# Values estimated by a neural network for known or invented materials (not first-principles results)

ML-r²SCAN predicts that PtAl2 on 4H-SiC(000-1) has an interfacial energy per unit area (γ_int) of 1.87 J/m^2.
ML-HSE06, on the structure from r2SCAN predicts that triclinic Gd2In5FeO12 [P-1] has a high-frequency dielectric constant (HSE06) of 4.22.
an ML model of the study of a defect (r2SCAN, against HSE06's band edges) gives interstitial Cl in InAlP2 [P-4m2] (remark: further charges may be stable) a defect formation enthalpy at mid-gap E_F under the growth conditions most favourable to the defect of 3.37 eV.
ML-r2SCAN with HSE06 band edges gives a F-site vacancy (VF) in orthorhombic TlZnInF6 [Imma] (growth conditions giving the lowest defect formation energy) (remark: further charges may be stable) a formation energy with the Fermi level at midgap of 0.34 eV.
ML-r2SCAN+rVV10 predicts that triclinic Ag24AuP7Te32 [P1] has a compression modulus of 34.7 GPa.
ML-r2SCAN+rVV10 gives a-SiTaBOx (Si:Ta:B = 71:17:12) (remark: a learned potential made the glass) a ΔE_form of -2.92 eV per atom.
ML-r²SCAN predicts that orthorhombic Ga2Fe4Ge6O21 [Pca2_1] (temperature: 300) has an average lattice thermal conductivity κ_L at 300 K without isotope scattering (Boltzmann transport equation, r2SCAN) of 6.0 W m⁻¹ K⁻¹.
ML-r²SCAN gives monoclinic Ba5Mn3SnO10 [Pc] a static dielectric constant of 18.6.
ML-r²SCAN predicts that the tetragonal Rb2ZnF4(101) surface [I4/mmm] (from the bulk band edges) has an E_vac − E_VBM of 5.94 eV.
ML-r²SCAN gives triclinic Na2InTlTe3S [P1] (temperature: 300) an average lattice thermal conductivity κ_L at 300 K without isotope scattering (Boltzmann transport equation, r2SCAN) of 0.52 W m⁻¹ K⁻¹.
ML-r2SCAN+U gives orthorhombic TiVO4(OH) [Pnma] (remark: without LO-TO splitting) a highest-frequency Γ mode without LO–TO splitting of 3739 cm-1.
ML-HSE06 with spin–orbit coupling predicts that the Cd0.75Zn0.25S–Ge0.25Si0.75 heterointerface on a (001) Si0.9375Sn0.0625 substrate (remark: this method failed a lab check) has a conduction band lineup (Si0.75Ge0.25 measured from Zn0.25Cd0.75S) of 0.19 eV.
ML-r2SCAN+rVV10 with HSE06 band edges predicts that I4/mmm TiAl3(112) on Ia-3 Sc2O3(110) (remark: this method failed a lab check) has an n-type SBH of 1.48 eV.
ML-r²SCAN predicts that tetragonal Sc3Ru2Sn [P4/mmm] (remark: without LO-TO splitting) has a highest-frequency Γ mode without LO–TO splitting of 277 cm-1.
ML-r²SCAN gives a BaMo/a-Al2O3 stack, interfacial oxygen 7 nm⁻² (remark: a learned potential made the glass; this method failed a lab check) an effective work function of 3.15 eV.
ML-r²SCAN predicts that tetragonal Y2CoSi4PdAu2 [P-4m2] has a compression modulus of 133 GPa.
ML-r2SCAN+rVV10 predicts that the tetragonal In2GeTe(001) surface [I-42d] (from the bulk band edges) has an E_vac − E_VBM of 4.57 eV.
ML-r2SCAN+rVV10 with HSE06 band edges gives Sr(111) on C(111) (diamond structure) an n-type SBH of 3.61 eV.
ML-r²SCAN predicts that the tetragonal ordered PdSe0.5S0.5(111) surface [P4_2/mcm] has a work function of 5.34 eV.
ML-r2SCAN+rVV10 with HSE06 band edges predicts that trigonal MgCl2 (0001) grown on orthorhombic PbZrO3 (001) has a valence band lineup (MgCl2 measured from PbZrO3) of -3.39 eV.
ML-r2SCAN+rVV10 gives orthorhombic Sn2CdSiSe4 [Pmn2_1] (temperature: 300) an average lattice thermal conductivity κ_L at 300 K without isotope scattering (Boltzmann transport equation, r2SCAN) of 0.92 W m⁻¹ K⁻¹.
ML-RPBE predicts that the monoclinic GeO2(110) surface [C2/m] has a H adsorption energy (RPBE) of 0.38 eV.
ML-r²SCAN gives Tl3La on amorphous HfO2 with 2 O/nm² between them (remark: a learned potential made the glass) a rigid work of separation of 2.63 J/m^2.
ML-r²SCAN gives orthorhombic La2SeS2 [Immm] (remark: without LO-TO splitting) a highest-frequency Γ mode without LO–TO splitting of 262 cm-1.